# Machine-learning estimates for known or invented materials

- LiC2N3 (100) (Cmcm), from the bulk band edges: ML-DFT-HSE06 ionization potential 6.95 eV
- Tc-doped Pt at 450 K: ML-DFT-r2SCAN free energy of segregation to grain boundaries 0.00 eV